Sn6VSbO8 [Cmmm], Va(V) (q = 0) defect, V-rich | ML-r²SCAN+U | Δμ_tot 1.48 μ_B
LiCoMg14O16 [P4/mmm], Vac(Li) (q = 0) defect, Li-rich | ML-r²SCAN+U | Δμ_tot 1.01 μ_B
ZnCa2S3 [Immm], Vac(Zn) (q = 0) defect, Zn-rich | ML-DFT (r2SCAN) | Δμ_tot 0.00 μ_B
Sc2NbZn5Ge2 [P4/mbm], neutral Sc vacancy, Sc-rich | ML-DFT (r2SCAN) | Δμ_tot 0.00 μ_B
Ca7Se4 [P2_12_12], Vac(Se) (q = 0) defect, Se-rich | ML-DFT (r2SCAN) | Δμ_tot 0.00 μ_B
Sr4SiSb4 [P-43n], Vac(Si) (q = 0) defect, Si-rich | ML-r²SCAN+rVV10 | Δμ_tot 0.01 μ_B
Pt3Ti2Zr3O16 [P1], Vac(O) (q = 0) defect, O-rich | ML-DFT (r2SCAN) | Δμ_tot 0.02 μ_B
AlNiZr [P-62m], Vac(Al) (q = 0) defect, Al-rich | ML-DFT (r2SCAN) | Δμ_tot -0.01 μ_B
quicklime [P4/nmm], Vac(Ca) (q = 0) defect, Ca-rich | ML-r²SCAN+rVV10 | Δμ_tot 1.45 μ_B
Ga3RuLi2 [P4/mmm], Vac(Li) (q = 0) defect, Li-rich | ML-DFT (r2SCAN) | Δμ_tot 0.01 μ_B
Pt4IrTi3 [Immm], Vac(Ti) (q = 0) defect, Ti-rich | ML-DFT (r2SCAN) | Δμ_tot 0.01 μ_B
MgCa2B6O12 [R-3], Vac(O) (q = 0) defect, O-rich | ML-DFT (r2SCAN) | Δμ_tot 0.00 μ_B
ZnCaGe2 [Cmcm], Vac(Ca) (q = 0) defect, Ca-rich | ML-DFT (r2SCAN) | Δμ_tot 0.01 μ_B
ScCaF5 [P2_1/c], Vac(Ca) (q = 0) defect, Ca-rich | ML-r²SCAN+U | Δμ_tot 1.11 μ_B
Rh3NiCo3Ba8O22 [P-1], Vac(Rh) (q = 0) defect, Rh-rich | ML-r²SCAN+U | Δμ_tot 1.02 μ_B
BaCa2O6 [P-31m], neutral Ca vacancy, Ca-rich | ML-DFT (r2SCAN) | Δμ_tot 1.73 μ_B